Surrogate-model predictions

Crystal  Method  Remark  Work of separation [J/m2]
hexagonal NbSi2(10-10)/cubic ZrMo2(110)  estimated r2SCAN+rVV10  -  5
hexagonal ScB2(11-20)/orthorhombic SiS2(010)  estimated r2SCAN+rVV10  this method failed a lab check: work of separation  1.1